Surrogate-model predictions

| Formula | Symmetry | Case | Theory | Binding energy (positive if they attract) (Si_W(-1) + Sr_W(-1) → Si_W–Sr_W(-2)) [eV] |
|---|---|---|---|---|
| 2H-WSe2 | P63/mmc | Si on W's site next to Sr on W's site | ML-estimated DFT-HSE06 | 0.8 |